# ML estimates for real and hypothetical materials

compound & space group & system & functional & remark & result \\
\hline
Ga$_{0.09}$As$_{0.49}$S$_{0.42}$ glass & - & - & ML-r²SCAN+D3 & a learned potential made the glass & formation energy per atom (ΔE$_{f}$) -0.1 eV per atom \\
amorphous Ge32Cu26Zr25Ti17 oxide & - & - & ML-r²SCAN+rVV10 & a learned potential made the glass & formation energy per atom (E$_{form}$) -2.5 eV per atom \\
amorphous Si66Co34 oxynitride with 58% N & - & - & ML-r²SCAN with HSE06's shift & a learned potential made the glass; this method failed a lab check & predicted Tauc gap energy E$_{T}$ 3.7 eV \\
CsSi27Sb3 & Cmmm & - & ML-r²SCAN+rVV10 & - & orientation-averaged linear expansion coefficient α(300 K) 6 ppm/°C \\
CGa$_{4}$KN$_{3}$ & No. 63 & neutral nitrogen vacancy (VN), N-rich & ML-r2SCAN & - & ΔE$_{f}$ 2.7 eV \\
AlAs/In$_{0.125}$Ga$_{0.875}$As$_{0.8125}$Sb$_{0.1875}$, pseudomorphic on GaAs(001) & - & - & ML-HSE06 with spin–orbit coupling & this method failed a lab check & valence band offset E$_{v}$(AlAs) − E$_{v}$(In$_{0.125}$Ga$_{0.875}$As$_{0.8125}$Sb$_{0.1875}$) -0.9 eV \\
C$_{30}$H$_{24}$O$_{4}$P$_{2}$ & No. 2 & - & ML-r2SCAN & - & predicted energy band gap 3.1 eV \\
P$_{2}$S$_{7}$ & No. 14 & sulfur-site nitrogen (NS) & ML-r²SCAN+rVV10 with HSE06 band edges & further charges may be stable & (0/-1) thermodynamic transition level above the valence band edge 1.0 eV \\
bilayer As2O5 & - & - & ML-r²SCAN+rVV10 & this method failed a lab check & interfacial work of separation 0.43 J m-2 \\
YGa$_{2}$ on top of GaN (000$\bar{1}$) & - & - & ML-r2SCAN & - & interface energy E$_{int}$ 1.0 J m-2 \\
bilayer of YLi$_{2}$Se$_{4}$ & - & - & ML-r²SCAN+rVV10 & this method failed a lab check & interfacial work of separation 0.34 J m-2 \\
Cl$_{2}$IK$_{3}$O$_{6}$ & No. 2 & - & ML-r2SCAN & - & modulus of rigidity 11 GPa \\
GeS$_{4}$Tl$_{2}$ & No. 14 & - & ML-r²SCAN+rVV10 & - & modulus of rigidity 9 GPa \\
Ge$_{0.12}$Sb$_{0.18}$B$_{0.18}$Se$_{0.52}$ glass & - & - & ML-r²SCAN+rVV10 & a learned potential made the glass & Young's modulus 23 GPa \\
Pd$_{3}$TiZn$_{3}$ & No. 166 & - & ML-r2SCAN & - & Drude plasma energy ħΩ_p 3.8 eV \\
amorphous Si85Al15 oxynitride with 48% N & - & - & ML-r²SCAN+rVV10 & a learned potential made the glass & mass density (ρ) 2.8 g/cm3 \\
C$_{2}$H$_{14}$N$_{6}$O$_{6}$P$_{2}$Zn & No. 43 & - & ML-HSE06 & - & predicted energy band gap 6.7 eV \\
CrAsTe & Pca21 & neutral Cr vacancy, Cr-rich & ML-r2SCAN & - & ΔE$_{f}$ 2.6 eV \\
V5Rh6Si & Immm & - & ML-r2SCAN & - & ΔH$_{f}$ -0.5 eV per atom \\
AlGeI$_{10}$NaPbV & No. 149 & - & ML-r²SCAN+U+rVV10 & - & conduction-band effective mass 1.2 m_0 \\
HfO$_{6}$P$_{2}$ & No. 205 & phosphorus vacancy (VP) & ML-r²SCAN with HSE06 band edges & further charges may be stable & (0/-1) thermodynamic transition level above the valence band edge 2.6 eV \\
Ga$_{0.37}$Zn$_{0.22}$Ge$_{0.22}$B$_{0.19}$O$_{1.5}$ glass & - & - & ML-r²SCAN+rVV10 & a learned potential made the glass & formation energy per atom (E$_{form}$) -1.9 eV per atom \\
amorphous Co82Zr18 oxide & - & - & ML-r²SCAN+rVV10 & a learned potential made the glass & Young's modulus 115 GPa \\
interface between Pt$_{3}$Sn (111) and YTaO$_{4}$ ($\bar{1}$11) & - & - & ML-r²SCAN+rVV10 with HSE06 band edges & - & electron injection barrier 2.3 eV \\